Rough figures, taken from calculations and perturbed at random

The -3 state of La_Ga with a neighbouring V_Ga in wurtzite GaN was studied in approximate HSE06, where its migration barrier (within the (0 0 1) plane) equals 2.86 eV. Within approximate HSE06, a complex of substitutional P on the Si sublattice and Si on the Hf site in HfSiO4 (I41/amd) is found to have a 0/-1 charge-state transition energy above the VBM of 5.5 eV. Within approximate HSE06, Hf on Y's site next to interstitial H in cubic Y2O3 (Ia-3) is found to have a location of ε(0/-1) above the valence band edge of 5.07 eV. The S_As-Zn_Ga pair in ZB GaAs was studied in approximate HSE06, where its equilibrium binding energy at the conduction band's bottom equals 0.46 eV. Si-site Bi with an adjacent Si vacancy in the -1 charge state in Si (diamond-cubic, unpaired electrons: 2) was studied in approximate r2SCAN (remark: If the spin changes on the way, to 0 unpaired electrons, the barrier in r2SCAN could be as low as 1.65 eV; If the spin changes on the way, to 0 unpaired electrons, the barrier in HSE06 could be as low as 1.52 eV), where its migration energy (in all three dimensions) equals 1.35 eV. Within approximate HSE06, the Y_Zr-H_i complex in HfZrO4 (Pc) (an ordered alloy) is found to have a pair binding energy for a Fermi level at the conduction band's bottom of 0.02 eV. Within approximate HSE06, the Sn_In substitutional defect paired with one Sn atom in place of a host In atom at nearest-neighbour distance in InGaZnO4 (P2/m) (an ordered alloy) is found to have a binding energy with the Fermi level at mid-gap of -0.22 eV. The Zn-on-Al substitution immediately neighbouring the Ge-on-Al substitution in wurtzite AlN was studied in approximate HSE06, where its pair binding energy for a Fermi level at mid-gap equals 0.19 eV. Interstitially diffusing O in CoSi2 (fluorite-type) was studied in approximate r2SCAN, where its kinetic barrier to long-range diffusion (in all three dimensions) equals 0.81 eV. The La_Zr-Y_Zr pair in monoclinic ZrO2 (P21/c) was studied in approximate HSE06 (remark: the host may rearrange around La_Zr–Y_Zr(+2); the host may rearrange around La_Zr(+1); the host may rearrange around Y_Zr(+1)), where its charge-conserving binding energy for La_Zr(+1) + Y_Zr(+1) → La_Zr–Y_Zr(+2) equals 1.1 eV. Ni migration by the interstitial mechanism in Al2O3 (C2/m) (θ-phase, charge 0) was studied in approximate HSE06, where its migration barrier (along [0 1 0]) equals 0.63 eV. Se occupying one S site immediately neighbouring one N atom in place of a host S atom in 2H-MoS2 (P63/mmc) was studied in approximate HSE06, where its energy gain upon N_S(0) + Se_S(0) → N_S–Se_S(0) equals -0.21 eV. The nearest-neighbour configuration of the C_O substitutional defect and the Al-on-Si substitution in quartz (SiO2) (P3221) was studied in approximate HSE06 (remark: Al_Si–C_O(0) has rearranged away from the named sites), where its neutral binding energy equals 2.43 eV. An oxygen atom occupying a nitrogen site paired with a missing silicon atom in sinoite (Si2N2O) was studied in approximate HSE06 (remark: O_N–v_Si(-3) may not be converged; O_N–v_Si can rearrange into a lower defect), where its -2/-3 ionization level above the VBM equals 3.39 eV. Beryllium substituting for gallium next to a gallium vacancy in zinc-blende GaSb was studied in approximate HSE06 (remark: at or just beyond a band edge in HSE06), where its charge transition level (-3/-4) below the conduction band minimum equals 0.09 eV. Interstitial Cu in charge state +1 in SiGe, ordered as zinc blende (the real alloy is random) was studied in approximate HSE06 (remark: The lowest form's or the saddle's largest moves, in the smaller cell and then in HSE06, add up to over 0.8 Å, so HSE06's value is less sure), where its diffusion barrier (in all three dimensions) equals 0.33 eV. Within approximate HSE06, a single Si atom replacing Hf in the first coordination shell of a single Y atom replacing Hf in monoclinic HfO2 (P21/c) is found to have a complex binding energy with E_F at mid-gap of 0.73 eV. Br interstitial, q = +1 in diamond was studied in approximate r2SCAN, where its activation energy for migration (in all three dimensions) equals 5.59 eV. Within approximate HSE06, the +3 state of Mn_int in SnO2 (P42/mnm) (rutile, unpaired electrons: 4) is found to have a rate-limiting migration barrier (along [0 0 1]) of 0.29 eV. Zn on Ga's site next to Zn on Ga's site in zinc-blende GaP was studied in approximate HSE06, where its ε(0/-1) above the valence band maximum equals -0.1 eV. The +1 state of Ti(i) in zinc-blende BAs (unpaired electrons: 3) was studied in approximate r2SCAN (remark: If the spin changes on the way, to 1 unpaired electrons, the barrier in r2SCAN could be as low as 2.75 eV; If the spin changes on the way, to 1 unpaired electrons, the barrier in HSE06 could be as low as 2.76 eV), where its migration energy (in all three dimensions) equals 3.46 eV. Within approximate r2SCAN, mobile interstitial H carrying total charge -1 in YF3 (orthorhombic) is found to have a rate-limiting migration barrier (in all three dimensions) of 0.28 eV. Within approximate r2SCAN, vacancy-mediated Ta diffusion in ZrN (Fm-3m) (rock-salt, on Zr's site, paired with a vacancy of Zr) is found to have a long-range migration barrier (in all three dimensions) of 4.12 eV. Within approximate HSE06, a complex of C replacing a N atom and substitutional O on the N sublattice in h-BN (remark: at or just beyond a band edge in HSE06) is found to have a 0/-1 charge-state transition energy above the VBM of 5.13 eV. Sn atom at an interstitial site in the +2 charge state in rutile GeO2 was studied in approximate HSE06 (remark: r2SCAN's barrier changed by -0.31 eV from the smaller supercell to the larger, so it may not be converged in the cell's size; In r2SCAN, at the highest saddle, a mostly filled level lies 0.25 eV above the host's conduction edge, so with that method's gap the defect may not hold this charge there), where its hopping barrier for long-range diffusion (within the (0 0 1) plane) equals 3.48 eV. A complex of the Na_Cd substitutional defect and substitutional Ga on the Cd site at nearest-neighbour separation in zinc-blende CdTe was studied in approximate HSE06, where its complex binding energy for total charge 0 equals 0.13 eV. Within approximate r2SCAN, Ru migration by the interstitial mechanism in AlAs (F-43m) (zinc-blende, charge +2) (remark: At the highest saddle the closed shell isn't the lowest electronic state; If the spin changes on the way, to 2 unpaired electrons, the barrier in r2SCAN in the smaller cell could be as low as 2.23 eV; If the spin changes on the way, to 4 unpaired electrons, the barrier in r2SCAN could be as low as 2.14 eV; If the spin changes on the way, to 4 unpaired electrons, the barrier in HSE06 could be as low as 2.14 eV) is found to have an activation energy for migration (in all three dimensions) of 2.48 eV. Within approximate HSE06, a nearest-neighbor pair of a V_Ga vacancy and Mg in place of one Ga atom in β-Ga2O3 (remark: Mg_Ga–v_Ga(-1) has rearranged away from the named sites; Mg_Ga–v_Ga can rearrange into a lower defect) is found to have a depth of the -1/-2 level below the CBM of 2.43 eV. Within approximate HSE06, the Ti_Si substitutional defect next to interstitial H in β-Si3N4 (remark: some electrons of Ti_Si–H_i(-3) may be the host's own) is found to have a ε(-2/-3) measured down from the conduction band edge of 0.16 eV. Within approximate HSE06, S at a C site next to a V_Si vacancy in 4H-SiC (P63mc) (remark: S_C–v_Si can rearrange into a lower defect; v_Si can rearrange into a lower defect) is found to have a binding energy (positive if they attract) (S_C(+1) + v_Si(-3) → S_C–v_Si(-2)) of 6.15 eV. Within approximate HSE06, a Mg_Zn substitution paired with the zinc vacancy in wurtzite ZnO is found to have a binding energy associated with Mg_Zn(0) + v_Zn(-2) → Mg_Zn–v_Zn(-2) of 0.16 eV. An Al_Mg substitution paired with an oxygen vacancy in rock-salt MgO was studied in approximate HSE06, where its E_C − ε(+2/+1) equals 3.71 eV.